Estimates, from a fitted model

# ML-estimated shear modulus [GPa]; ML-estimated Debye characteristic temperature [K]
F$_3$P: 3.7 160
scandium pyrogermanate: 66 560